Surrogate-model predictions.

formula; symmetry; system; method; remark; transition level above valence band (0/-1) [eV]
triclinic Na₈Pd₄TeS₇; P1, No. 1; Fe replacing Te; ML-DD-RSH-CAM; further charges may be stable; 1.45